These calculated values have been blurred a little, so none is exact.

The approximate r2SCAN+rVV10 functional places the unrelaxed work of adhesion for the ML PdSe2/Nb (100) interface (remark: the sheet didn't stay whole) at 6.96 J/m^2.
Approximate r²SCAN puts the migration barrier in all three dimensions for Ti migration by the interstitial mechanism in Y3Al5O12 (Ia-3d, garnet, charge +2, unpaired electrons: 2) at about 0.9 eV.
If you need the migration barrier in all three dimensions for vacancy-mediated sulfur diffusion on the nitrogen sublattice in hexagonal BN (P63/mmc, hexagonal, charge state +2) (remark: The guest and the vacancy have formal charges of one sign, so they may repel, and be kept together only by the definition; At the highest saddle the closed shell isn't the lowest electronic state), approximate r²SCAN gives about 5.51 eV.
Approximate HSE06 + SOC puts the conduction band offset (second layer relative to the first layer) for an In0.75Al0.25As0.9375Sb0.0625/GaSb0.75As0.25 heterostructure on a (001) GaAs0.25Sb0.75 substrate at about 0.38 eV.
In this work, the donor level (1+/0) below Ec for an interstitial hydrogen atom adjacent to nitrogen on the oxygen site in argutite (GeO2) at the approximate HSE level is 3.12 eV.
